Machine-learning estimates, not calculations

β-gallium oxide, gallium antisite on the oxygen site paired with carbon on the oxygen site (Ga_O–C_O); ML-HSE06; binding energy of the complex (> 0 is attractive) for C_O⁺² + Ga_O⁺³ -> (C_O-Ga_O)⁺⁵: -0.17 eV
4H-silicon carbide [P6_3mc], fluorine on the carbon site paired with aluminum on the silicon site (F_C–Al_Si); ML-estimated HSE06; binding energy of the complex (> 0 is attractive) for Fermi energy at the valence band edge: 2.13 eV